Surrogate-model predictions for known or invented materials (not calculations).

With ML-r2SCAN+rVV10 with HSE06 band edges, we obtain for an aluminum antimonide (110)/strontium hafnate (010) junction an E$_v$(AlSb) - E$_v$(SrHfO$_3$) of 3.71 eV.
With ML-r2SCAN+rVV10, we obtain for Zn–Ta–O glass (32.8 at.% Zn, 9.8 at.% Ta and 57.4 at.% O) (remark: a learned potential made the glass) a mass per unit volume of 6.53 g cm⁻³.
With ML-G0W0 with spin-orbit coupling, we obtain for CeNI in P4/nmm an estimated band-gap energy of 2.37 eV.
Calculations on bilayer MnCl$_2$ with ML-r2SCAN+rVV10 (remark: this method failed a lab check) yield a separation energy per unit area of 0.188 J/m2.